Values estimated by a neural network for real and hypothetical materials

When Pd2ZrSn (Fm-3m) is calculated with ML-DFT (r2SCAN), the reflectance (λ = 633 nm) is 47.1 %.